Crystal  Symmetry  System  Functional  Work function [eV]
Ti3MnTe8  P4332  (100) face  ML-r²SCAN+rVV10  5.15